formula, symmetry, system, functional, remark, result
Cs4LaNdAgCl11, P21212, "Cl vacancy, in the growth that favours it most", ML-r²SCAN+rVV10 with HSE06 band edges, further charges may be stable, defect formation energy E^f for a mid-gap Fermi level 1.81 eV
Cu2MgSnSe4, I-4, "Cs on Mg's site, in the growth that favours it most", ML-r²SCAN with HSE06 band edges, further charges may be stable, defect formation energy E^f for a mid-gap Fermi level 2.43 eV
ZnSnAs2, I-42d, "Nb on As's site, in the growth that favours it most", ML-r²SCAN with HSE06 band edges, further charges may be stable, defect formation energy E^f for a mid-gap Fermi level 3.43 eV
V2O5, Pnma, Si on V's site, "an ML model of the study of a defect (r²SCAN+rVV10, against HSE06's band edges)", further charges may be stable, "defect formation energy for a midgap Fermi level, minimized over the allowed atomic chemical potentials 2.34 eV"
tetragonal Hf2La2O5Se2, No. 139, "O_Se, in the growth regime where the defect forms most readily", ML-r²SCAN with HSE06 band edges, further charges may be stable, defect formation energy E^f for a mid-gap Fermi level 1.41 eV
Mg2Cd3TeS4, I-4m2, C on S's site, "an ML model of the study of a defect (r²SCAN+rVV10, against HSE06's band edges, with one trapped carrier's self-interaction removed)", further charges may be stable, "defect formation energy for a midgap Fermi level, minimized over the allowed atomic chemical potentials 4.02 eV"
cubic La2O3, No. 206, "Zr_La, in the growth regime where the defect forms most readily", ML-r²SCAN with HSE06 band edges, further charges may be stable, defect formation energy E^f for a mid-gap Fermi level -1.06 eV
melilite-type Be2Nd2SiO7, -, "V_Nd, in the growth regime where the defect forms most readily", ML-r²SCAN with HSE06 band edges, further charges may be stable, defect formation energy E^f for a mid-gap Fermi level 1.65 eV